| compound | symmetry | theory | result |
|---|---|---|---|
| K2Hg3Pt2S8 | Aea2, no. 41 | ML-r2SCAN+rVV10 shifted to the HSE06 gap | direct-transition absorption onset at α = 10 × 10⁴ cm⁻¹ 2.85 eV |
| Cs2YbZn2F8 | R-3m, no. 166 | ML-DFT-r2SCAN | cohesive energy per atom with spin-orbit coupling (SOC) 4.10 eV/atom |
| Ta2MnCo5B2 | P21/m | ML-DFT-r2SCAN | ⟨ε_2^inter⟩ (800–2500 nm) 30.9 |
| GdTi2O5 | Pbam, no. 55 | ML-r2SCAN+U | energy of the lowest non-ferromagnetic order relative to the ferromagnetic state -5 meV per magnetic atom |